Surrogate-model predictions

surrogate r2SCAN+rVV10 predicts that Hf3AlN(001) (Cmcm) on an AuSn(0001) (P63/mmc) substrate has a work of interfacial separation of 2.99 J/m².
surrogate r2SCAN+rVV10 gives Pnma Nb2C(100) on Pnnm OsP2(001) (remark: this method failed a lab check: work of separation) a work of interfacial separation of 4.56 J/m².
surrogate r2SCAN+rVV10 gives BaNb7O9(001) (P4/mmm) on a Ba3MgNb2O9(01-11) (P-3m1) substrate (remark: this method failed a lab check: work of separation) a work of interfacial separation of 2.75 J/m².
surrogate r2SCAN+rVV10 gives P63/mmc TiSe(10-10) on I4/mcm CuAl2(110) a work of interfacial separation of 1.14 J/m².